* cubic Cu (Fm$\bar{3}$m), dilute-limit Ir incorporation: ML-r2SCAN dissolution energy from the elemental solute 0.34 eV
* In0.4375Al0.5625As0.375Sb0.625/In0.125Ga0.875Sb on GaSb(001): ML-HSE06 with spin–orbit coupling (remark: this method failed a lab check) conduction band offset of In$_{0.125}$Ga$_{0.875}$Sb with respect to In$_{0.4375}$Al$_{0.5625}$As$_{0.375}$Sb$_{0.625}$ -0.18 eV
* Ca2Sc15In6Cu2Bi5 (I4/mcm): ML-r2SCAN bulk modulus K 64 GPa
* Sb(0001) deposited on SrF$_2$(110): ML-r2SCAN+rVV10 (remark: this method failed a lab check) W$_{sep}$ 0.23 J/m^2
* tetragonal As$_4$Ga$_2$GeZn (I$\bar{4}$2m): ML-r2SCAN optical dielectric constant 12.4
* hexagonal Ho$_5$Ir$_3$ (P6$_3$/mcm): ML-r2SCAN (remark: 4f levels left out) predicted band gap 0.00 eV
* orthorhombic Sc$_5$Sn$_6$Ti$_5$ (Amm2): ML-r2SCAN plasma frequency ω$_p$ 1.46 eV
* rhombohedral MgO$_6$TlVZr (R3m): ML-HSE06 predicted band gap 2.96 eV
* ZnSe(100) (F$\bar{4}$3m) on top of SrMg$_2$As$_2$(0001) (P$\bar{3}$m1): ML-r2SCAN+rVV10 with HSE06 band edges valence band offset of ZnSe with respect to SrMg$_2$As$_2$ -0.64 eV
* junction between Mg$_{0.375}$Cd$_{0.0625}$Zn$_{0.5625}$O and Al$_{0.0625}$Ga$_{0.9375}$N, pseudomorphic on GaN(0001): ML-HSE06 with spin–orbit coupling (remark: this method failed a lab check) valence band offset of Mg$_{0.375}$Cd$_{0.0625}$Zn$_{0.5625}$O with respect to Al$_{0.0625}$Ga$_{0.9375}$N -0.19 eV
* ZrCu$_5$/ZnO(000$\bar{1}$) stack: ML-r2SCAN with HSE06 band edges (remark: this method failed a lab check) electron injection barrier 0.32 eV
* NiSb(10$\bar{1}$1) (P6$_3$/mmc)/BaGeF$_6$(01$\bar{1}$2) (R$\bar{3}$m): ML-r2SCAN+rVV10 with HSE06 band edges (remark: this method failed a lab check) electron injection barrier 2.05 eV
* tetragonal C$_2$GaSbTa$_6$ (P4/mbm): ML-r2SCAN predicted band gap 0.00 eV
* orthorhombic LaNi$_3$Pt$_2$ (Cmmm): ML-r2SCAN E$_f$ -0.57 eV per atom
* monoclinic CrCuO$_6$Sc$_2$ (P2$_1$/m): ML-r2SCAN (remark: without LO-TO splitting) top zone-centre optical mode 700 cm⁻¹
* trigonal O$_3$Sr$_2$Zn (P$\bar{3}$m1): ML-r2SCAN static dielectric constant ε$_0$ 24.3
* (11$\bar{2}$) monoclinic Ba$_8$Ir$_2$Rh surface (C2/m): ML-r2SCAN+rVV10 workfunction 2.36 eV
* triclinic AuBiPb$_3$S$_5$ (P$\bar{1}$): ML-B3LYP optical dielectric constant 10.9
* antifluorite Ca$_2$Si, vacancy-mediated Ca self-diffusion, ion charge: 2, path: the easiest: ML-r2SCAN on a learned potential's paths activation energy for migration 0.52 eV
* SnNb2O6 (Cc): ML-r2SCAN average linear thermal expansion coefficient at 300 K 5.0 10⁻⁶/K
* cubic Al$_7$O$_{16}$Sc$_6$ (I$\bar{4}$3d): ML-r2SCAN average linear thermal expansion coefficient at 300 K 6.2 10⁻⁶/K
* DyH$_2$(111) (Fm$\bar{3}$m)/InN(10$\bar{1}$0) (P6$_3$mc), fit 2: ML-r2SCAN+rVV10 with HSE06 band edges (remark: this method failed a lab check; 4f levels left out) electron injection barrier -0.79 eV
* Ag$_2$F(10$\bar{1}$0) (P$\bar{3}$m1)/BaTe$_2$(100) (I4/mcm): ML-r2SCAN+rVV10 with HSE06 band edges (remark: this method failed a lab check) electron injection barrier 1.18 eV
* amorphous Sc2Zn2O5 on GaN: ML-r2SCAN with hybrid band edges (remark: a learned potential made the glass; this method failed a lab check) conduction band offset (Sc$_2$Zn$_2$O$_5$ relative to GaN) 0.70 eV